Learned estimates of DFT results for possibly hypothetical materials (not first-principles results):

* Na3AgMo2O8 (space group C2/m, No. 12): ML-r²SCAN r2SCAN gap without the coupling 3.26 eV